Estimates, from a fitted model

# ML-estimated energy gap [eV]; ML-estimated highest phonon frequency [cm⁻¹]; ML-estimated mean atomic volume [Å³/atom]; ML-estimated Debye temperature [kelvin]
Fe2 N3 Na1 Sr2: 0.67, 685, 16.69, 350
Cs1 S3 Y1 Zn1: 3.32, 352, 26.7, 232
Li1 Sb3 Si2: 0.95, 415, 26.7, 254
As4 Ga4 Hg1 Se1: 0.97, 284, 23.6, 269
Gd₀.₅₆Er₀.₄₄VO₄ (No. 141): 3.65, 897, 13.53, 402
Br7 Ca2 H15 N14 Ta6: 2.65, 2678, 14.68, 251
Ag1 Ba1 F1 Se1: 2.49, 253, 22.2, 229
Bi1 Cd1 I1 S2: 1.75, 293, 26.6, 173